Machine-learning estimates, not calculations

When the F-on-C substitution adjacent to Al on the Si sublattice in 4H-SiC is calculated with ML-predicted HSE06, the equilibrium binding energy at the conduction band's bottom is 0.99 eV.
We ran surrogate HSE06 on the Cl_N-Cl_O complex in orthorhombic Si2N2O and found that its binding energy for all-neutral constituents is 0.66 eV.
When Zn on Mg's site next to interstitial H in MgO (Fm-3m) is calculated with ML-HSE06, the binding energy (positive if they attract) (Zn_Mg(0) + H_i(-1) → Zn_Mg–H_i(-1)) is 0.44 eV.
We ran ML-HSE06 on a Cr_i interstitial beside a vacant In site in bixbyite In2O3 and found that its energy gain upon v_In(0) + Cr_i(+3) → v_In–Cr_i(+3) is 2.19 eV.
When C on O's site next to C on O's site in wurtzite ZnO (P63mc) is calculated with ML-HSE06, the binding energy (positive if they attract) (between neutral defects) is 1.61 eV.
When Na substituting for Ga in the first coordination shell of the Cl-on-N substitution in wurtzite GaN is calculated with surrogate HSE06, the stabilization energy of the pair in Cl_N(+2) + Na_Ga(-1) → Cl_N–Na_Ga(+1) is 1.83 eV.
We ran ML-HSE06 on Al replacing a B atom paired with La substituting for B in bulk hexagonal BN and found that its binding energy (positive if they attract) (Al_B(0) + La_B(+1) → Al_B–La_B(+1)) is 0.78 eV.
We ran ML-HSE06 on As on P's site next to P on In's site in zinc-blende InP and found that its neutral complex dissociation energy is 0.6 eV.
We ran ML-estimated HSE06 on a nearest-neighbor pair of a S atom occupying an As site and substitutional Ni on the B sublattice in zinc-blende BAs and found that its binding energy for all-neutral constituents is 2.26 eV.
We ran estimated HSE06 on Mg replacing a Ga atom paired with an extra, interstitial F atom in InGaZnO4 (P2/m) (an ordered alloy) and found that its defect-pair binding energy for Mg_Ga(-1) + F_i(+1) → Mg_Ga–F_i(0) is 0.97 eV.
We ran ML-HSE06 on the Li_Ti-Fe_i pair in rutile TiO2 and found that its charge-conserving binding energy for Li_Ti(-3) + Fe_i(+1) → Li_Ti–Fe_i(-2) is 0.55 eV.
We ran ML-estimated HSE06 on a complex of boron at a silicon site and a lithium atom occupying a zirconium site in ZrSiO4 (I41/amd) and found that its binding energy (positive if they attract) (B_Si(0) + Li_Zr(-1) → B_Si–Li_Zr(-1)) is 1.07 eV.
When zinc on the zirconium site beside tantalum substituting for zirconium in monoclinic ZrO2 is calculated with ML-predicted HSE06, the binding energy in the neutral charge state is 3.78 eV.
When a single Sn atom replacing Al next to Li at a site normally held by Al in alpha-Al2O3 is calculated with estimated HSE06, the association energy for Li_Al(-1) + Sn_Al(+1) → Li_Al–Sn_Al(0) is 0.8 eV.
We ran ML-predicted HSE06 on interstitial Li beside a Sr atom occupying a Ga site in zinc-blende GaAs and found that its association energy for Sr_Ga(-1) + Li_i(+1) → Sr_Ga–Li_i(0) is 0.49 eV.
We ran ML-estimated HSE06 on the 1NN complex of substitutional Mg on the Si site with one C atom in an interstitial position in β-Si3N4 and found that its binding energy (positive if they attract) (Mg_Si(-2) + C_i(-2) → Mg_Si–C_i(-4)) is -1.55 eV.
We ran ML-HSE06 on a complex of Mg substituting for Zr and an extra, interstitial Hf atom in HfZrO4 (Pc) (an ordered alloy) and found that its binding energy (positive if they attract) (Mg_Zr(-2) + Hf_i(-1) → Mg_Zr–Hf_i(-3)) is 0.23 eV.
We ran estimated HSE06 on a Na atom at an interstitial site beside a K atom at an interstitial site in C (Fd-3m) and found that its binding energy (attraction positive) for K_i(+1) + Na_i(+1) → K_i–Na_i(+2) is -0.7 eV.
When a defect pair of a vanadium dopant on a silicon site and a hydrogen interstitial defect in zinc-blende Si<sub>0.5</sub>Ge<sub>0.5</sub> (#216) (alloy in an ordered configuration) is calculated with ML-HSE06 hybrid DFT, the E<sub>bind</sub> for neutral pair from neutral constituents (positive = bound) is 1.19 eV.
When a zinc atom occupying a gallium site beside a tantalum atom occupying a gallium site in monoclinic Ga2O3 is calculated with ML-predicted HSE06, the defect-pair binding energy for Ta_Ga(+1) + Zn_Ga(-1) → Ta_Ga–Zn_Ga(0) is 0.56 eV.
When Li at an interstitial site and Mg on the Ce sublattice side by side in ceria (CeO2) (Fm-3m) is calculated with ML-HSE06, the stabilization energy of the pair in Mg_Ce(-2) + Li_i(+1) → Mg_Ce–Li_i(-1) is 0.92 eV.
When Hf on Sc's site next to N on O's site in C-type Sc2O3 is calculated with ML-predicted HSE06, the E_B (neutral) is 3.7 eV.
When a complex of P replacing a Ge atom and a Cr atom at an interstitial site in Ge-I is calculated with ML-predicted HSE06, the binding energy with pair and constituents neutral is 0.27 eV.
When interstitial Mn next to a N_i interstitial in diamond cubic Si (Fd-3m) is calculated with estimated HSE06, the Fermi-level-dependent binding energy at the conduction band's bottom is 2.19 eV.